Cu16IrRb8Se32V7 in P1, (110) slab
functional: ML-r2SCAN+rVV10
surface energy per unit area: 0.29 J/m^2

Be4KO7Sb in P63mc
functional: ML-r2SCAN meta-GGA
predicted band-gap energy: 4.75 eV

Mo7S30 in P1
functional: ML-HSE06+D3
predicted band-gap energy: 2.26 eV

Co2PtS4 in C2/m
functional: ML-r2SCAN meta-GGA
free-carrier plasma frequency: 2.42 eV